ML estimates for known or invented materials

ML-r2SCAN+rVV10 predicts that the (111) surface of Ca5In2Sb6 [Pbam] has an ionization potential of 3.9 eV.
ML-DFT (r2SCAN) predicts that a-Zn<sub>0.69</sub>Al<sub>0.18</sub>Ga<sub>0.13</sub>O<sub>1.16</sub> (remark: a learned potential made the glass) has a static dielectric constant of 11.
ML-DFT (r2SCAN) gives Mo with Fe in solid solution (400 K) a free energy of segregation to grain boundaries of -0.7 eV.
ML-DFT (r2SCAN) predicts that Y<sub>5</sub>TlTe<sub>4</sub> [I4/m] has a plasma energy in r2SCAN of 3.4 eV.
ML-r2SCAN+rVV10 with HSE06 band edges gives a cubic Cs(100) contact on cubic CdO(100) (remark: this method failed a lab check) an electron barrier of -1.0 eV.
ML-r2SCAN+rVV10 with HSE06 band edges predicts that a film of orthorhombic AgCd<sub>2</sub>GaS<sub>4</sub>(010) on orthorhombic Ta<sub>3</sub>N<sub>5</sub>(110) has a valence offset (film less substrate) of 0.1 eV.
ML-r2SCAN+rVV10 with HSE06 band edges gives a film of orthorhombic RuAl<sub>2</sub>(001) on rhombohedral Bi<sub>2</sub>Te<sub>2</sub>Se(0001) a valence offset (film less substrate) of 1.2 eV.
ML-PBEsol + SOC gives CuPd<sub>3</sub> [R-3m] a resistivity at 300 K of 8 μΩ cm.
ML-DFT (r2SCAN) gives TiMgIn2 [I-42m] a bulk modulus of 70 GPa.
ML-DFT (r2SCAN) predicts that VAgPt<sub>3</sub> [Imm2] has a plasma frequency of 3.9 eV.
an ML model of a learned potential gives amorphous antimony-tellurium (30 at.% Sb and 70 at.% Te) a density of 6.1 g/cm³.
ML-r2SCAN+U predicts that TiNbVO6 [P42nm] has a mean electron mass of 3 electron masses.
ML-r2SCAN+rVV10 predicts that Cs2LiScBr6 [Fm-3m, cubic] has a mean electron mass of 4 electron masses.
ML-DFT (r2SCAN) predicts that RbYFe<sub>2</sub>GePdS<sub>8</sub> [P2<sub>1</sub>2<sub>1</sub>2<sub>1</sub>] has an energy of formation of -1.0 eV per atom.
ML-DFT (r2SCAN) predicts that Ag<sub>5</sub>Er<sub>2</sub>Ho<sub>3</sub>S<sub>10</sub> [P2<sub>1</sub>] (remark: without LO-TO splitting) has a top optical phonon of 328 cm⁻¹.
ML-DFT (r2SCAN) predicts that a-ZrO<sub>2</sub> with a V<sub>3</sub>Ca overlayer, with 4.5 O/nm² at the interface (remark: a learned potential made the glass) has a unrelaxed work of separation of 3.3 J/m².